Estimates from a network trained on simulations (not first-principles results):

When Ta with N in solid solution (400 K) is calculated with ML-r2SCAN meta-GGA, the ΔG_seg at grain boundaries is -1.34 eV.
We ran ML-r2SCAN meta-GGA on Ti with Y in solid solution (450 K) and found that its ΔG_seg at grain boundaries is -0.28 eV.
When O in Mo at 450 K is calculated with ML-r2SCAN meta-GGA, the ΔG_seg at grain boundaries is -2.68 eV.
We ran ML-r2SCAN meta-GGA on W with Be in solid solution (550 K) and found that its ΔG_seg at grain boundaries is -1.86 eV.
When La in Ru at 400 K is calculated with ML-r2SCAN meta-GGA, the ΔG_seg at grain boundaries is -1.63 eV.
When Co with Cl in solid solution (500 K) is calculated with ML-r2SCAN meta-GGA, the ΔG_seg at grain boundaries is -1.26 eV.
We ran ML-r2SCAN meta-GGA on W with Sn in solid solution (450 K) and found that its ΔG_seg at grain boundaries is -1.55 eV.
When Ti with Mn in solid solution (600 K) is calculated with ML-r2SCAN meta-GGA, the ΔG_seg at grain boundaries is -0.17 eV.
We ran ML-r2SCAN meta-GGA on Ir with Pb in solid solution (850 K) and found that its ΔG_seg at grain boundaries is -1.28 eV.
When Cu with S in solid solution (750 K) is calculated with ML-r2SCAN meta-GGA, the ΔG_seg at grain boundaries is -0.95 eV.
We ran ML-r2SCAN meta-GGA on Ni with I in solid solution (850 K) and found that its ΔG_seg at grain boundaries is -1.30 eV.
When Hg in Au at 800 K is calculated with ML-r2SCAN meta-GGA, the ΔG_seg at grain boundaries is -0.25 eV.
When Sn solute in hcp Co at 550 K is calculated with ML-r2SCAN meta-GGA, the ΔG_seg at grain boundaries is -0.57 eV.
When Mo with Ir in solid solution (450 K) is calculated with ML-r2SCAN meta-GGA, the ΔG_seg at grain boundaries is -1.31 eV.
We ran ML-r2SCAN meta-GGA on Al with Ta in solid solution (850 K) and found that its ΔG_seg at grain boundaries is -0.30 eV.
We ran ML-r2SCAN meta-GGA on Ti with Ga in solid solution (800 K) and found that its ΔG_seg at grain boundaries is -0.25 eV.